Estimated by a model fitted to DFT

Calculations on a complex of a F atom occupying a Si site and an extra, interstitial F atom in 4H-SiC with estimated HSE06 (remark: shallow levels aren't counted) yield a 0/-1 ionization level above the VBM of 2.63 eV.
With ML-predicted HSE06, we obtain for calcium on the hafnium site next to iodine in place of one oxygen atom in monoclinic HfO2 (remark: shallow levels aren't counted) a -1/-3 thermodynamic level (from VBM) of 5.43 eV.
With ML-predicted HSE06, we obtain for the Cu_Sn-H_i complex in romarchite (SnO) a binding energy for Cu_Sn(-1) + H_i(+1) → Cu_Sn–H_i(0) of 0.74 eV.
Calculations on interstitial Al with charge +1 in ZrO2 (monoclinic) with surrogate HSE06 yield a long-range migration barrier of 2.53 eV.
With ML-HSE06, we obtain for an As atom occupying a S site next to B on the Mo site in bulk 2H-MoS2 a neutral complex dissociation energy of 1.29 eV.
Calculations on Be at a site normally held by Al paired with substitutional Be on the Al site at nearest-neighbour distance in sapphire (Al2O3) with ML-HSE06 (remark: shallow levels aren't counted) yield an energy of the 0/-1 transition above the valence band top of 1.63 eV.
Calculations on Ge substituting for Ga paired with La occupying one Ga site at nearest-neighbour distance in beta-Ga2O3 (space group C2/m) with ML-predicted HSE06 yield a neutral-state association energy of 0.09 eV.
Calculations on the Sb interstitial [-1] in YF3 (orthorhombic) with ML-r2SCAN yield a migration energy of 0.61 eV.